Surrogate-model predictions

{"compound": "4H-SiC", "system": "Au_Si-Ge_Si complex", "method": "estimated HSE06", "binding energy of the neutral pair [eV]": -0.04}
{"compound": "bixbyite Sc2O3", "system": "nearest-neighbor pair of substitutional Sr on the Sc sublattice and Mo at a Sc site", "method": "ML-estimated HSE06", "charge-neutral pair binding energy [eV]": 3.96}
{"compound": "wurtzite GaN", "system": "fluorine atom occupying a nitrogen site next to a Ga_i interstitial", "method": "surrogate HSE06", "reaction energy gain for F_N(+2) + Ga_i(+3) → F_N–Ga_i(+5) [eV]": -2.47}
{"compound": "beta-Ga2O3", "space_group": "C2/m", "system": "C at a Ga site paired with a Te atom occupying an O site", "method": "ML-estimated HSE06", "energy lowering upon pairing, C_Ga(+2) + Te_O(+4) → C_Ga–Te_O(+6) [eV]": 0.47}